# Learned estimates of DFT results for materials that may not exist

Task: estimate the ML-r2SCAN+rVV10 result for Sb9Te7Se75S9 glass (remark: a learned potential made the glass).
Answer: Young's modulus 13.7 GPa

Task: estimate the ML-r2SCAN+rVV10 result for amorphous Te70Sc30 oxide (remark: a learned potential made the glass).
Answer: Young's modulus 52.8 GPa

Q: What does ML-r2SCAN+rVV10 give for 32.5Al2O3·29.1SiO2·23.8ZrO2·14.6GeO2 glass (remark: a learned potential made the glass)?
A: The Young's modulus is 113 GPa.

Task: estimate the ML-r2SCAN+rVV10 result for amorphous Zr55Hf45 oxide (remark: a learned potential made the glass).
Answer: Young's modulus 144 GPa

Task: estimate the ML-r2SCAN+rVV10 result for (TiO2)0.74(ZrO2)0.26 glass (remark: a learned potential made the glass).
Answer: Young's modulus 129 GPa

Q: What does ML-r2SCAN+rVV10 give for 45.2HfO2·19Ga2O3·35.7ZrO2 glass (remark: a learned potential made the glass)?
A: The Young's modulus is 134 GPa.

Q: What does ML-DFT-r2SCAN give for non-crystalline Co63Y9Si7B21 (remark: a learned potential made the glass; the modulus is about 15% above a fully relaxed glass's)?
A: The Young's modulus is 154 GPa.

Q: What does ML-r2SCAN+rVV10 give for Si0.95B0.05O1.486N0.326 glass (remark: a learned potential made the glass)?
A: The Young's modulus is 90 GPa.

Task: estimate the ML-r2SCAN+rVV10 result for B0.5Si0.5O1.23N0.347 glass (remark: a learned potential made the glass).
Answer: Young's modulus 63 GPa

Q: What does ML-r2SCAN+rVV10 give for Ba0.69Si0.25Hf0.06O1.07N0.16 glass (remark: a learned potential made the glass)?
A: The Young's modulus is 50.6 GPa.

Q: What does ML-r2SCAN+rVV10 give for amorphous O71B29 at 3.042 g/cm³ (remark: a learned potential made the glass)?
A: The Young's modulus is 315 GPa.

Task: estimate the ML-r2SCAN+rVV10 result for 35.8In2O3·50.7SiO2·13.4Ga2O3 glass (remark: a learned potential made the glass).
Answer: Young's modulus 91 GPa

Q: What does ML-r2SCAN+rVV10 give for 49SiO2·31CaO·20BaO glass (remark: a learned potential made the glass)?
A: The Young's modulus is 63 GPa.

Q: What does ML-r2SCAN+rVV10 give for 53.7P2O5·34.7HfO2·11.6B2O3 glass (remark: a learned potential made the glass)?
A: The Young's modulus is 60 GPa.

Q: What does ML-r2SCAN+rVV10 give for 63.9SiO2·10.2Al2O3·10.2B2O3·15.7CaO glass (remark: a learned potential made the glass)?
A: The Young's modulus is 63 GPa.

Task: estimate the ML-r2SCAN+rVV10 result for amorphous Co48Ge52 at 2.884 g/cm³ (remark: a learned potential made the glass).
Answer: Young's modulus 176 GPa